Rough figures, taken from calculations and perturbed at random.

If you need the conduction band discontinuity ΔEc (positive if higher in BeS) for the cubic BeS (110)/trigonal Te (10-10) heterointerface, approximate r2SCAN+rVV10 with HSE06 band edges gives 2.3 eV.
According to approximate r2SCAN+rVV10 with HSE06 band edges, the conduction band discontinuity ΔEc (positive if higher in BaAl2Te4) for the tetragonal BaAl2Te4 (100)/rhombohedral AgInO2 (01-12) heterointerface equals 2.06 eV.
The approximate r2SCAN+rVV10 with HSE06 band edges number for the conduction band discontinuity ΔEc (positive if higher in Lu2O3) of the cubic Lu2O3 (100)/pyrochlore La2Sn2O7 (100) heterointerface is about 1.24 eV.
The conduction band discontinuity ΔEc (positive if higher in ZnSnSb2) for the chalcopyrite ZnSnSb2 (110)/half-Heusler TaRuSb (110) heterointerface, according to approximate r2SCAN+rVV10 with HSE06 band edges, is -0.3 eV.
When the rhombohedral ZrCl2 (0001)/tetragonal GeO2 (100) heterointerface is treated with approximate r2SCAN+rVV10 with HSE06 band edges, the conduction band discontinuity ΔEc (positive if higher in ZrCl2) is 1.55 eV.
Estimated conduction band discontinuity ΔEc (positive if higher in InGaSb2) for P-4m2 InGaSb2(100) [zincblende (110)] on Fm-3m CaF2(110) (approximate r2SCAN+rVV10 with HSE06 band edges): about -3.29 eV.
For the conduction band discontinuity ΔEc (positive if higher in PtS) for the tetragonal PtS (101)/monoclinic HfS3 (001) heterointerface, the approximate r2SCAN+rVV10 with HSE06 band edges value is about 1.39 eV.
The approximate r2SCAN+rVV10 with HSE06 band edges data give the conduction band discontinuity ΔEc (positive if higher in CdSnAs2) for I-42d CdSnAs2(101) on F-43m BP(110) as about -0.71 eV.
The approximate r2SCAN+rVV10 with HSE06 band edges result for the conduction band discontinuity ΔEc (positive if higher in ThOSe) of the tetragonal ThOSe (001)/cubic BP (100) heterointerface is -1.51 eV.
Next is the orthorhombic YF3 (101)/fluorite CaF2 (111) heterointerface, where approximate r2SCAN+rVV10 with HSE06 band edges puts the conduction band discontinuity ΔEc (positive if higher in YF3) at 0.2 eV.
Next is Fm-3m BaF2(111) on F-43m SiGe(110), where approximate r2SCAN+rVV10 with HSE06 band edges puts the conduction band discontinuity ΔEc (positive if higher in BaF2) at 2.59 eV.
Our approximate r2SCAN+rVV10 with HSE06 band edges estimate of the conduction band discontinuity ΔEc (positive if higher in MoS2) for the rhombohedral MoS2 (0001)/foordite SnNb2O6 (100) heterointerface is -1.23 eV.
Result for the tetragonal Ba3SiO5 (110)/orthorhombic RuP2 (010) heterointerface, approximate r2SCAN+rVV10 with HSE06 band edges level, conduction band discontinuity ΔEc (positive if higher in Ba3SiO5): about 2.47 eV.
